Machine-learning estimates, not calculations

{"compound": "HfO2", "space_group": "Pca21", "system": "Be on Hf's site next to interstitial Be", "method": "surrogate hybrid DFT (HSE06)", "pair binding energy (isolated defects minus complex) for neutral pair from neutral constituents [eV]": 8.24}
{"compound": "4H-SiC", "space_group": "P6_3mc", "system": "Cl interstitial neighboring the O interstitial (Cl_i–O_i)", "method": "ML-hybrid DFT (HSE06)", "pair binding energy (isolated defects minus complex) for Cl_i′ + O_i× ⇌ (Cl_i–O_i)′ [eV]": 1.75}